Within ML-r2SCAN, cubic AlMn6Si15Ta12V32 [Fm-3m] is found to have a bulk modulus B of 194 GPa.

tetragonal Cu9Si4Sr [I4/mcm] was studied in ML-r2SCAN, where its bulk modulus B equals 135 GPa.

Within ML-r2SCAN, tetragonal IrRhScSi2 [I-4m2] is found to have a bulk modulus B of 190 GPa.

Sn3BN5 [Pbam] was studied in ML-r2SCAN, where its bulk modulus B equals 191 GPa.